Estimated by a model fitted to DFT

| Crystal | Theory | Remark | Result |
|---|---|---|---|
| PrMg2(100)/titanium nickel tin (100) junction | estimated r²SCAN+rVV10 | this method failed a lab check: work of separation | work of separation per unit area 2.6 J m⁻² |
| Pm-3m Pd3Sn(111) on Im-3m Cr(111) | estimated r²SCAN+rVV10 | - | work of separation per unit area 3.4 J m⁻² |
| Co2AlSi2(11-20)/Ga2AsP(100) [zincblende (110)] junction | estimated r²SCAN+rVV10 | this method failed a lab check: work of separation | work of separation per unit area 1.9 J m⁻² |
| Ti5Te4(110)/polonium(100) junction | estimated r²SCAN+rVV10 | - | work of separation per unit area 0.5 J m⁻² |
| Rh(111) on Sr-ended SrVO3(001) (cubic perovskite structure) | estimated r²SCAN+rVV10 | this method has passed no lab check, and failed one on pairs that react | interface separation energy 1.3 J m⁻² |
| ferroelectric orthorhombic zirconia(110)/AlInP2(100) [zincblende (110)] junction | estimated r²SCAN+rVV10 | - | work of separation per unit area 1.7 J m⁻² |
| tungsten disilicide (110)/tantalum(100) junction | estimated r²SCAN+rVV10 | - | work of separation per unit area 4.6 J m⁻² |
| MgB9N(0001)/molybdenum diselenide (0001) junction | estimated r²SCAN+rVV10 | - | work of separation per unit area 0.5 J m⁻² |
| P63/mmc CaIn2P2(0001) on P-3m1 SrZn2As2(0001) | estimated r²SCAN+rVV10 | - | work of separation per unit area 1.2 J m⁻² |
| TbMg(111)/silver(111) junction | estimated r²SCAN+rVV10 | - | work of separation per unit area 2.1 J m⁻² |
| titanium nitride (001)/Ta-terminated tungsten carbide-type tantalum nitride (10−11) interface | estimated r²SCAN+rVV10 | this method has passed no lab check, and failed one on pairs that react | interface separation energy 2.7 J m⁻² |
| yttrium antimonide (100)/potassium bismuthide (0001) junction | estimated r²SCAN+rVV10 | this method failed a lab check: work of separation | work of separation per unit area 0.3 J m⁻² |
| titanium aluminide (110)/molybdenum diselenide (0001) junction | estimated r²SCAN+rVV10 | this method failed a lab check: work of separation | work of separation per unit area 0.9 J m⁻² |
| silver(111)/c-BN(110) junction | estimated r²SCAN+rVV10 | this method failed a lab check: work of separation | work of separation per unit area 0.8 J m⁻² |
| lithium arsenide (10-10)/tetragonal barium titanate (210) junction | estimated r²SCAN+rVV10 | - | work of separation per unit area 1.3 J m⁻² |
| aluminum(111)/palladium monosilicide (011) interface | estimated r²SCAN+rVV10 | this method has passed no lab check, and failed one on pairs that react | interface separation energy 2.1 J m⁻² |